Estimated by a model fitted to DFT

hexagonal Mo₂GaC(0001) deposited on ilmenite-type CaSnO₃(0001) / surrogate r2SCAN+rVV10 (remark: this method failed a lab check: work of separation) / work of separation: 1.8 J/m^2
Ga(010)/Nb₂O₅(110) interface / surrogate r2SCAN+rVV10 (remark: this method failed a lab check: a work of adhesion's change between two substrates) / work of separation: 0.89 J/m^2
hexagonal NbSe₂(0001) deposited on cubic RuAl(100) / surrogate r2SCAN+rVV10 / work of separation: 2.8 J/m^2
cubic V₃Sb(110) deposited on monoclinic NbAs₂(001) / surrogate r2SCAN+rVV10 / work of separation: 4.94 J/m^2
P63/mmc Mg(0001) on Fm-3m TaC(100) / surrogate r2SCAN+rVV10 / work of separation: 1.42 J/m^2
cubic GaP(110) deposited on tetragonal MgF₂(100) / surrogate r2SCAN+rVV10 / work of separation: 0.35 J/m^2
cubic MgAg(110) deposited on rutile-type IrO₂(101) / surrogate r2SCAN+rVV10 / work of separation: 2.71 J/m^2
tetragonal BaNb₄O₆(001) deposited on cubic SrZrO₃(100) / surrogate r2SCAN+rVV10 (remark: this method failed a lab check: work of separation) / work of separation: 2.6 J/m^2
D0a Cu₃Al(100) deposited on rhombohedral GaBO₃(101̄1) / surrogate r2SCAN+rVV10 (remark: this method failed a lab check: work of separation) / work of separation: 1.27 J/m^2
hexagonal Ho(101̄1) deposited on hexagonal ScTe(101̄0) / surrogate r2SCAN+rVV10 / work of separation: 1.35 J/m^2
P63/mcm Y5Si3(0001) on Fddd RuGa2(010) / surrogate r2SCAN+rVV10 (remark: this method failed a lab check: work of separation) / work of separation: 3.25 J/m^2
P21/c MoO2(10-1) on P6/mmm NbAu2(10-10) / surrogate r2SCAN+rVV10 / work of separation: 3.83 J/m^2